Estimates for ideal, clean interfaces

1. hexagonal Nb2GaC(0001)/tetragonal Sn(100): ML-r²SCAN+rVV10 work of separation 3.22 J/m2
2. hexagonal YSi2(11-20)/cubic ThO2(111): ML-r²SCAN+rVV10 (remark: this method failed a lab check: work of separation) work of separation 1.25 J/m2
3. cubic HoMg(100)/hexagonal Co(0001): ML-r²SCAN+rVV10 work of separation 3.26 J/m2
4. cubic Ti3AlC(111)/rhombohedral Ni3C(01-12): ML-r²SCAN+rVV10 work of separation 4.75 J/m2